crystal, symmetry, case, theory, remark, ionization potential [eV]
AlO6ScZn3(10-11) surface, R3m, -, ML-r²SCAN, -, 5.70
uranyl selenate(011) surface, P21/c, -, ML-r²SCAN+rVV10, -, 8.76
Ca2GaN4P(10-1) surface, P21, -, ML-r²SCAN, -, 3.21
indium formate(10-10) surface, P63, -, ML-r²SCAN, -, 7.10
NaCrO2(SeO4)·H2O(10-2) surface, P21/c, -, ML-r²SCAN, -, 6.39
antimony trioxide(100) surface, Imm2, -, ML-r²SCAN, -, 5.67
O8P2Pb2Sr(001) surface, C2/m, -, ML-r²SCAN, -, 5.87
KSrSbHfO6, F-43m, (110) surface, ML-r²SCAN, -, 6.29
RbTeS, C2, (001) surface, ML-r²SCAN+rVV10, -, 3.94
InAlN2, Pmc21, (010) surface, ML-r²SCAN, -, 5.26
DyCu3O6, C2/m, (100) surface, ML-r²SCAN+U+rVV10, 4f levels left out, 6.93
Cu4Fe2Mn3O12Zn3(001) surface, Cmm2, -, ML-r²SCAN+U, -, 4.88
HfN4Sr4(10-1) surface, P-1, -, ML-r²SCAN, -, 1.99
GeK2O9Si3(0001) surface, P63/m, -, ML-r²SCAN, -, 4.52
As2SeTe2(110) surface, P21/c, -, ML-r²SCAN+rVV10, -, 5.11
O3PtTi(0001) surface, R-3, -, ML-r²SCAN, -, 5.24